{"formula": "Ir1 Ni3 Si4", "sg": "Pm", "case": "(001) slab", "xc": "ML-BEEF-vdW, on RPBE's structures", "ΔE_ads of Cl* (DFT, BEEF-vdW) [eV]": -1.50}
{"formula": "Ca1 Mg3 N4 Zr2", "sg": "Fd-3m", "case": "(211) slab", "xc": "an ML model of the study of adsorption in HSE06+D4 (starting from r2SCAN's structures)", "H* adsorption energy ΔE_ads (hybrid DFT, HSE06+D4) [eV]": -1.38}
{"formula": "Zr3O2", "sg": "Imm2", "case": "(152) surface", "xc": "an ML model of the study of adsorption in HSE06 (starting from r2SCAN's structures)", "HSE06-calculated sulfur adsorption energy ΔE_S [eV]": -3.72}
{"formula": "Co1 Cr2 Rh1", "sg": "Pmmm", "case": "(001) slab", "xc": "ML-RPBE", "C adsorption energy (RPBE) [eV]": 1.37}
{"formula": "C2 Eu1 Pa1", "sg": "I4_1/amd", "case": "(105) slab", "xc": "ML-RPBE", "N adsorption energy (RPBE) [eV]": -1.27}
{"formula": "Bi1 Hf1 Rh1", "sg": "Pnma", "case": "(101) slab", "xc": "ML-RPBE", "H adsorption energy (RPBE) [eV]": -0.52}
{"formula": "Pt3 Zn1", "sg": "Pm-3m", "case": "(210) slab", "xc": "ML-RPBE", "H adsorption energy (RPBE) [eV]": -0.34}
{"formula": "Nb1 Si3", "sg": "Pmmn", "case": "(001) slab", "xc": "ML-RPBE", "O adsorption energy (RPBE) [eV]": -0.47}